These calculated values have been blurred a little, so none is exact

Compound, Case, Method, Result
Al2O3, "Cu_i in the +1 charge state, corundum", approximate r2SCAN, diffusion barrier (within the (0 0 1) plane) 1.93 eV
HfO2, "Au_i, q = +3, monoclinic", approximate r2SCAN, energy barrier for diffusion (excluding formation) (in all three dimensions) 4.26 eV